Surrogate-model predictions

[ML-estimated r2SCAN+rVV10] rhombohedral Y2C(0001) on top of ζ-Fe2N-type W2C(010): work of separation = 3.4 J/m²